Crystal	Method	Remark	Density ρ [g/cm3]
non-crystalline Ga0.52Nb0.48O1.98	ML-r2SCAN+rVV10	a learned potential made the glass	4.62
a-Co0.93Cr0.03B0.04	ML-r2SCAN	a learned potential made the glass	8.73